Machine-learning estimates, not calculations

Formula, Symmetry, Case, Theory, Remark, Result
α-quartz GeO2, P3121, C_O-H_i pair, surrogate HSE06, shallow levels aren't counted, transition level above valence band (0/-1) 3.76 eV
monoclinic Ga2O3, -, single Fe atom replacing Ga and La at a site normally held by Ga on neighbouring sites, surrogate HSE06, shallow levels aren't counted, transition level above valence band (+1/0) 0.86 eV
2H-MoS2, P63/mmc, complex of Cu substituting for Mo and a single S vacancy at nearest-neighbour separation, surrogate HSE06, shallow levels aren't counted, (-2/-3) level measured from the valence band maximum 1.35 eV
bixbyite Sc2O3, -, one Mg atom in place of a host Sc atom and the C_O substitutional defect side by side, ML-predicted HSE06, shallow levels aren't counted, position of the -1/-2 level above the VBM 3.82 eV